Estimates, from a fitted model

# ML-estimated fundamental gap [eV]; ML-estimated thermal conductivity κ [W/(m K)]
Ba4Ge3Se0.72S8.28Cl2 is 2.7 0.70
Li0.46Zn0.5Ge1.5Ga0.54N3 is 3.4 12.2
CsSn1.4Co0.6F5 is 3.5 0.67
LaCu0.95Ni0.05SO is 2.8 2.25
Li2SrSiS4 is 4.3 2.25
Cs2SnBr3.18Cl2.82 is 3.5 0.57
La3ErSe6 is 1.4 0.96
LaSeS is 1.6 1.44
LiSrF3 is 11.0 3.51
SeI4 is 1.2 0.62
Sb2I4O13 is 3.2 2.61
Ca2ScAsS6 is 2.0 1.30
P2Ni4O9 is 4.7 5.7
Ga0.94Hg0.06Sb0.9Te0.1 is 0.65 4.37
Na3NbAl3IO8 is 4.4 2.07
Ba2NCl is 2.0 1.29
Al4C4Ge is 2.3 11.4
VOsSe is 0.41 8.1
tetragonal Cu2Hg0.55Cd0.45GeS4 (I-4) is 1.5 1.43
Mn2Sn0.92Hf0.08O4 is 3.0 4.41
CoWH2SeO7 is 2.9 1.68
Ca2VS3(PS4) is 2.0 1.12
Rb3Cr0.05Ta0.95O8 is 3.6 1.02
tetragonal Na2SrNb2O7 (I4/mmm) is 3.4 1.92
Li2Ga2SiS6 is 4.1 2.55
CsEuGeS4 is 1.8 1.17
CeEuTe3 is 0.8 1.02
Rb8GeS6 is 2.8 0.72
Cs2ZnSi3S8 is 4.2 0.94
Zn0.95Cd0.05O is 3.1 17.1
K2Ge2Cd3S8 is 2.9 1.04
Rb2CuSe2S6 is 1.8 0.87